Ti3Ni4Zn (C2/m) by ML-r²SCAN → plasma frequency 3.02 eV